These notes report only estimates from a machine-learned model of what the named methods would give, not calculations or measurements. Some random noise has been added.

Q: What is the estimated r2SCAN dopant segregation energy (best interface site relative to the semiconductor interior, negative if the interface is preferred) for N at a site normally held by Si at the TiAl3/Si (111) interface (remark: an idealized interface)? A: -2.5 eV.
In this work, the segregation energy (minimum dopant energy over interface sites minus its energy within the semiconductor) for Cu on Si (001) with one B atom in place of a host Si atom at the interface (remark: an idealized interface) at the estimated r2SCAN level is -0.3 eV.
With the estimated r2SCAN functional, the bulk-to-interface transfer energy (dopant energy at the best interface site minus that in the semiconductor) for substitutional Zn where YGa2 meets Si (111) (remark: an idealized interface) works out to -2.4 eV.
At the estimated r2SCAN level, the interface segregation energy (lowest-energy interface site minus semiconductor bulk site) for the YGe/Si (110) interface with one Ru atom in an interstitial position (remark: an idealized interface) is about -3.0 eV.
Using estimated r2SCAN, we find that the interface segregation energy (referenced to the dopant inside the semiconductor, negative if the best interface site attracts it) for an extra Cr atom between lattice sites at the buried interface of GdSi2-covered Si (001) (remark: an idealized interface) is about -1.9 eV.
For reference, the estimated r2SCAN best-site segregation energy for the Pt2Si/Si (111) heterointerface hosting an interstitial Na atom (remark: an idealized interface) is -1.00 eV.
Next is an extra Zr atom between lattice sites sitting between the LaSn3 (relaxed from COD 5910073) film and the Si (110) surface (remark: an idealized interface), where estimated r2SCAN puts the dopant segregation energy (positive if the dopant prefers the semiconductor interior to every interface site) at -2.4 eV.
The estimated r2SCAN value of the segregation energy (minimum dopant energy over interface sites minus its energy within the semiconductor) for one Pd atom in an interstitial position at the buried interface of WNi4-covered Si (001) (remark: an idealized interface) is -1.7 eV.
If you need the segregation energy (dopant energy at the best interface site minus that inside the semiconductor) for the YPb2/Si (111) heterointerface hosting the B interstitial (remark: an idealized interface), estimated r2SCAN gives -1.9 eV.
For the S_Si substitutional defect at the interface that SiGe (001) forms with Ti0.8Si0.2O2 (remark: an idealized interface; a learned potential made the glass), we find the estimated r2SCAN solute segregation energy (energy with the dopant at its preferred interface site less that with it in the semiconductor) to be -1.35 eV.
In estimated r2SCAN, the segregation energy (best interface site versus semiconductor bulk, negative values favour pile-up) associated with one As atom in place of a host Si atom at the buried interface of SrSi-covered SiGe (110) (remark: an idealized interface) is -1.7 eV.
With estimated r2SCAN, the minimum segregation energy (interface minus semiconductor interior, at the most favourable site) for Tl (hcp) on Si (001) with an extra Nb atom between lattice sites at the interface (remark: an idealized interface) is -0.5 eV.
Using estimated r2SCAN, we find that the segregation energy (dopant energy at the best interface site minus that inside the semiconductor) for Be on a host lattice site at the Si (111) face beneath a layer of W5Si3 (remark: an idealized interface) is about -1.7 eV.
System: a single H interstitial at the interface of Si (001) with an overlayer of Ta2Si (remark: an idealized interface); functional: estimated r2SCAN; best-site segregation energy: about -0.9 eV.
